Machine-learning estimates, not calculations

Calculations on Cmcm TiSi2(021) on Im-3m V(100) with surrogate r²SCAN+rVV10 yield an interfacial work of separation of 4.36 J m-2. Calculations on Ta5N6(0001) (P63/mcm) on a TbMg(111) (Pm-3m) substrate with surrogate r²SCAN+rVV10 yield an interfacial work of separation of 3.52 J m-2. With surrogate r²SCAN+rVV10, we obtain for Mg2GeO4(110) (Fd-3m) on an AlAs(110) (F-43m) substrate an interfacial work of separation of 2.27 J m-2. Calculations on Nb5Si3(101) (I4/mcm) on a ScPd3(111) (Pm-3m) substrate with surrogate r²SCAN+rVV10 yield an interfacial work of separation of 3.51 J m-2.